Values estimated by a neural network for real and hypothetical materials:

Task: estimate the ML-r²SCAN result for triclinic In2SiO4(CO3) (#2) (remark: without LO-TO splitting).
Answer: top optical phonon 1432 cm-1

Task: estimate the ML-r²SCAN result for monoclinic Cu2Ge(NbO4)2(OH)2·4H2O (#14) (remark: without LO-TO splitting).
Answer: top optical phonon 3775 cm-1

Q: What does ML-HSE give for tetragonal Sr2LaAgTi4O12 (#139) (remark: without LO-TO splitting)?
A: The top optical phonon is 857 cm-1.

Task: estimate the ML-r2SCAN+rVV10 result for cubic Bi5S8 (#216) (remark: without LO-TO splitting).
Answer: top optical phonon 313 cm-1

Q: What does ML-r2SCAN+U give for monoclinic AgMnC2O6 (#15) (remark: without LO-TO splitting)?
A: The top optical phonon is 1476 cm-1.

Q: What does ML-r²SCAN give for monoclinic Eu2W3O12 (#15) (remark: without LO-TO splitting)?
A: The top optical phonon is 963 cm-1.

Task: estimate the ML-r²SCAN result for cubic Co21P2B6 (#225) (remark: without LO-TO splitting).
Answer: top optical phonon 592 cm-1

Q: What does ML-HSE give for GaAl7N8 (Cm) (remark: without LO-TO splitting)?
A: The top optical phonon is 780 cm-1.

Task: estimate the ML-r²SCAN result for hexagonal Hf3ZrCo8Sn4O24 (#187) (remark: without LO-TO splitting).
Answer: top optical phonon 743 cm-1

Task: estimate the ML-r²SCAN result for orthorhombic DyTaNi2P2 (#62) (remark: without LO-TO splitting).
Answer: top optical phonon 391 cm-1

Task: estimate the ML-r²SCAN result for monoclinic Na3LiSc4As2P6O28 (#14) (remark: without LO-TO splitting).
Answer: top optical phonon 1251 cm-1

Q: What does ML-r²SCAN give for tetragonal Zr7BMoP12 (#139) (remark: without LO-TO splitting)?
A: The top optical phonon is 536 cm-1.

Q: What does ML-HSEsol give for orthorhombic AlAsS3 (#36) (remark: without LO-TO splitting)?
A: The top optical phonon is 463 cm-1.

Task: estimate the ML-r2SCAN+U result for rhombohedral Sc2AlVO6 (#146) (remark: without LO-TO splitting).
Answer: top optical phonon 695 cm-1

Task: estimate the ML-r²SCAN result for monoclinic PbSbAsO5 (#8) (remark: without LO-TO splitting).
Answer: top optical phonon 834 cm-1

Q: What does ML-r2SCAN+U+rVV10 give for monoclinic Al2AcBr8 (#15) (remark: without LO-TO splitting)?
A: The top optical phonon is 424 cm-1.